Calculated results with some random noise added

[approximate HSE06] monoclinic HfO2 [P21/c], Nb replacing a Hf atom paired with a Sn_Hf substitution: reaction energy gain for Nb_Hf(+1) + Sn_Hf(0) → Nb_Hf–Sn_Hf(+1) = 0.13 eV
[approximate HSE06] α-Al2O3 [R-3c], complex of Ti substituting for Al and Zr on the Al site: thermodynamic charge transition level (-1/-2) from the valence band = 7.55 eV
[approximate HSE06] wurtzite GaN, Sc-on-Ga substitution in the first coordination shell of an empty Ga lattice site (remark: Sc_Ga–v_Ga can rearrange into a lower defect): binding energy of the -3 complex = 0.49 eV
[approximate HSE06] SiC [F-43m], oxygen hopping via vacancies, 3C, on Si's site, paired with a vacancy of Si, charge -2, unpaired electrons: 2 (remark: If the spin changes on the way, to 0 unpaired electrons, the barrier in r2SCAN could be as low as 6.79 eV; If the spin changes on the way, to 0 unpaired electrons, the barrier in HSE06 could be as low as 6.85 eV; In r2SCAN, in the smaller cell, this record's own spin lies at only 7.41 eV at the highest saddle of the path with 0 unpaired electrons): activation energy for migration (in all three dimensions) = 8.64 eV
[approximate HSE06] beta-Ga2O3 [C2/m], single Ga vacancy directly beside In substituting for Ga (remark: In_Ga–v_Ga(+1) can rearrange into a lower defect; In_Ga–v_Ga can rearrange into a lower defect; the host may rearrange around In_Ga–v_Ga(+1)): +1/0 thermodynamic level (from VBM) = 0.53 eV
[approximate HSE06] bixbyite Y2O3, F_O-V_O complex: binding energy in the neutral charge state = 0.23 eV
[approximate HSE06] HfSiO4 [I41/amd], first-neighbour pair formed by Y substituting for Hf and the O monovacancy (remark: some electrons of v_O(-3) may be the host's own): complex binding energy with E_F at the conduction band's bottom = -1.5 eV
[approximate HSE06] bixbyite In2O3 [Ia-3], substitutional Mg on the In site and the V_In defect side by side (remark: Mg_In–v_In(-4) may not be converged): transition level above valence band (-3/-4) = 2.1 eV